Please note that all values here are machine-learned estimates of the indicated method's results, not actual calculations or measurements. Some random noise has been added.

Modelling S on O's site next to interstitial H in monoclinic ZrO2 (P21/c) with estimated HSE06, one finds that the binding energy of the complex for neutral defects (energy released on pairing) is about 0.2 eV.
Estimated HSE06 predicts the interstitial trapping energy for diamond-cubic Ge containing a single Cl interstitial attached to a vacant site bordered by one N in substitutional positions (remark: all defects neutral) to be 3.0 eV.
This section concerns a complex of a C atom occupying a Ge lattice site and a F atom occupying a Ge lattice site in zinc-blende SiGe (an ordered alloy), whose association energy for neutral defects (positive = bound) in estimated HSE06 is 1.1 eV.
We report the estimated r2SCAN work of separation after relaxation for 4H-type silicon carbide (11-20) coated with CuAu(101), with 1.1e15 atoms/cm² of Cl at the boundary (remark: not checked against measurements) as 1.18 J/m2.
Applied to the Ru–Sc complex (RuSi–ScSi) in diamond cubic Si (Fd-3m), estimated HSE06 gives the binding energy (neutral pair from neutral constituents, > 0 is attractive) as 1.6 eV.
What does estimated r2SCAN give for the relaxed adhesion energy (work per area to split the interface, minimized over which surface keeps the impurity) of the cobalt(0001)/Ta-terminated tungsten carbide-type tantalum nitride (10-11) interface with 1.1e15 atoms/cm² of S (remark: not checked against measurements)? about 2.5 J/m2.
For a Hf_Ge-O_i pair in zinc blende GeSi (F-43m, no. 216, an ordered alloy), the binding energy (positive if they attract) (between neutral defects) at the estimated HSE06 level of theory is 2.1 eV.
Based on estimated HSE06, the binding energy of the complex (energy released on pairing) for neutral pair from neutral constituents for Ca on Ge's site next to S on Si's site in zinc-blende SiGe (F-43m, an ordered alloy) is estimated at about 2.7 eV.
For silver(111) on Ca-terminated calcium titanate (010) with S impurities at 7.7e14 cm⁻² between them (remark: this method failed a lab check: a work of adhesion's change between two substrates), the relaxed work of separation expected from estimated r²SCAN+rVV10 is 0.8 J/m2.
Based on estimated r2SCAN, the segregation energy (energy change on moving the dopant from inside the semiconductor to its most stable interface site) for an interstitial Ru atom at the boundary between silicon(110) and a film of titanium (hcp) (remark: an idealized interface) is estimated at -2.3 eV.
Density functional theory with estimated r2SCAN puts the best-site segregation energy for Bi at a site normally held by Si placed at the gold-on-silicon(111) interface (remark: an idealized interface) at -1.98 eV.
